Estimated by a model fitted to DFT

ZnGaInO<sub>4</sub> [#10], migration of the argon interstitial, ordered crystalline, charge state 0 by estimated DFT-r2SCAN -> migration barrier 0.86 eV
ZnTe [F-43m], O migration by the vacancy mechanism, zinc-blende, on Te's site, paired with a vacancy of Te, charge 0 by ML-DFT-r2SCAN -> migration barrier 2.03 eV
Al<sub>2</sub>O<sub>3</sub> [#12], migration of the nickel interstitial, θ-phase, charge state +1 by estimated DFT-r2SCAN -> migration barrier 0.17 eV
cubic AlAs [F4̄3m], diffusion of arsenic-site bromine via arsenic vacancies, zinc-blende, singly negative by surrogate DFT-r2SCAN -> migration barrier 2.77 eV